ML-r2SCAN+rVV10 gives orthorhombic Rb2P3(001) on β-Mo2N(101) (remark: this method failed a lab check) a work of separation of 1.3 J/m².